Subject: Ca2KBrO4 ML-estimated average atomic volume
Hi, the value is 16.53 Å³.
Subject: Rb7Cr12Sb12 ML-estimated average atomic volume
Hi, the value is 27.8 Å³.
Subject: trigonal Ba2H3Cl (P-3m1, #164) ML-estimated average atomic volume
Hi, the value is 21.4 Å³.
Subject: RbFeP4O12 ML-estimated average atomic volume
Hi, the value is 13.71 Å³.